a film of Ni2In3 on Si(111), with segregated Sc was studied in ML-r2SCAN with HSE06 band edges (remark: this method failed a lab check), where its electron barrier equals 0.4 eV.
a film of Ta3Sb on ZnO(10-10) was studied in ML-r2SCAN with HSE06 band edges (remark: this method failed a lab check), where its electron barrier equals -0.2 eV.
Within ML-r2SCAN with HSE06 band edges, HfSi on GaN(0001) (remark: this method failed a lab check) is found to have an electron barrier of 0.5 eV.
a film of YIr on 3C-SiC(001) was studied in ML-r2SCAN with HSE06 band edges (remark: this method failed a lab check), where its electron barrier equals 0.5 eV.
a film of ScIr on CdZnTe2(110) was studied in ML-r2SCAN with HSE06 band edges (remark: this method failed a lab check), where its electron barrier equals 0.4 eV.
Within ML-r2SCAN with HSE06 band edges, Nb3Ga on InGaAs2(110) (remark: this method failed a lab check) is found to have an electron barrier of -0.1 eV.
a film of VAu2 on Ge(001) was studied in ML-r2SCAN with HSE06 band edges (remark: this method failed a lab check), where its electron barrier equals 0.6 eV.
a film of Ta5As4 on Ge(001) was studied in ML-r2SCAN with HSE06 band edges (remark: this method failed a lab check), where its electron barrier equals 0.6 eV.
a film of TiAl3 on diamond(111) was studied in ML-r2SCAN with HSE06 band edges (remark: this method failed a lab check), where its electron barrier equals 4.2 eV.
Within ML-r2SCAN with HSE06 band edges, a film of TiB2 on BeTe(110) (remark: this method failed a lab check) is found to have an electron barrier of 1.5 eV.
Within ML-r2SCAN with HSE06 band edges, a film of CoZn13 on AlGaN2(000-1) (remark: this method failed a lab check) is found to have an electron barrier of 2.4 eV.
Within ML-r2SCAN with HSE06 band edges, a film of TiPdGe on Si(111), with segregated Pt (remark: this method failed a lab check) is found to have an electron barrier of 0.5 eV.
a film of ScPt on InGaP2(001) was studied in ML-r2SCAN with HSE06 band edges (remark: this method failed a lab check), where its electron barrier equals 0.6 eV.
Within ML-r2SCAN with HSE06 band edges, a film of Ta2Co on N-terminated diamond(111) (remark: this method failed a lab check) is found to have an electron barrier of 1.7 eV.
Mn3Si on 4H-SiC(0001) was studied in ML-r2SCAN with HSE06 band edges (remark: this method failed a lab check), where its electron barrier equals 1.2 eV.
GdSi2 on 4H-SiC(0001) was studied in ML-r2SCAN with HSE06 band edges (remark: this method failed a lab check; 4f levels left out), where its electron barrier equals 1.1 eV.
a film of YAu on GaN(0001) was studied in ML-r2SCAN with HSE06 band edges (remark: this method failed a lab check), where its electron barrier equals 1.1 eV.
Within ML-r2SCAN with HSE06 band edges, a film of Pt on SiGe(001) (remark: this method failed a lab check) is found to have an electron barrier of 0.8 eV.
ErAs on Si(110), with segregated H was studied in ML-r2SCAN with HSE06 band edges (remark: this method failed a lab check; 4f levels left out), where its electron barrier equals 0.5 eV.
a film of YB2 on InGaP2(001) was studied in ML-r2SCAN with HSE06 band edges (remark: this method failed a lab check), where its electron barrier equals 0.6 eV.
a film of YZn12 on GaN(0001) was studied in ML-r2SCAN with HSE06 band edges (remark: this method failed a lab check), where its electron barrier equals 1.2 eV.
Ti3Sb on Ga2AsP(001) was studied in ML-r2SCAN with HSE06 band edges (remark: this method failed a lab check), where its electron barrier equals 1.0 eV.
a film of NbGe2 on AlN(10-10) was studied in ML-r2SCAN with HSE06 band edges (remark: this method failed a lab check), where its electron barrier equals 2.4 eV.
Within ML-r2SCAN with HSE06 band edges, a film of MoAl5 on Si(111), with segregated N (remark: this method failed a lab check) is found to have an electron barrier of 0.5 eV.